Estimated by a model fitted to DFT

When a HfSi(001)/Gd2Ti2O7(100) junction is calculated with ML-estimated r²SCAN+rVV10 (remark: this method failed a lab check: work of separation), the interfacial work of separation is 1.31 J/m².
We ran ML-estimated r²SCAN+rVV10 on a MoSi2(001)/CrO2(100) junction and found that its interfacial work of separation is 2.8 J/m².
When a NbIr(100)/MoSi2(001) junction is calculated with ML-estimated r²SCAN+rVV10, the interfacial work of separation is 4.8 J/m².
We ran ML-estimated r²SCAN+rVV10 on a BaAg2(011)/Nb2B3(010) junction and found that its interfacial work of separation is 1.88 J/m².
When a Pt2B(0001)/LaPd3(110) junction is calculated with ML-estimated r²SCAN+rVV10, the interfacial work of separation is 3.38 J/m².
We ran ML-estimated r²SCAN+rVV10 on a Ti2AlN(10-10)/Ni2In3(01-11) junction and found that its interfacial work of separation is 1.63 J/m².
When a La2Zr2O7(110)/NdAlO3(11-20) junction is calculated with ML-estimated r²SCAN+rVV10, the interfacial work of separation is 1.03 J/m².
We ran ML-estimated r²SCAN+rVV10 on an YbIn(111)/BaMg2As2(0001) junction (remark: this method failed a lab check: work of separation) and found that its interfacial work of separation is 1.14 J/m².